Approximate values from a learned model

| crystal | symmetry | theory | εs |
|---|---|---|---|
| RbCuHfSe3 | P2_1/m | ML-r²SCAN and r²SCAN+rVV10 | 16 |
| CuNbN2 | R-3m | ML-r2SCAN | 179 |
| CuAuCrO5 | Pnma | ML-r²SCAN+U and HSE06 | 9 |
| Bi3InTe6 | R3m | ML-r²SCAN and r²SCAN+rVV10 | 73 |
| BiAl3Te3 | Cmc21 | ML-r²SCAN and r²SCAN+rVV10 | 11 |
| KCo2F7 | P2/m | ML-r²SCAN+U and HSE06 | 8 |
| TlAgSi2O6 | R3m | ML-r²SCAN and HSE06 | 10 |
| Na8TiP4 | Fd-3m | ML-r2SCAN | 10 |
| Lu2OF4 | P6_3 | ML-r2SCAN | 11 |
| Ca3Mg3S4O2 | P1 | ML-HSEsol | 13 |
| digallium pentatelluride | C2/m | ML-r2SCAN | 32 |
| Ba2CrRuO6 | P-6m2 | ML-r²SCANh | 22 |
| BaMoNF5 | Cm | ML-HSE06 | 8 |
| Sr3B2O6 | I4/mmm | ML-HSE06 | 11 |
| FePt15Se16 | Fmm2 | ML-r²SCANh | 14 |
| AgHf2(VO4)3 | R-3c | ML-r2SCAN | 16 |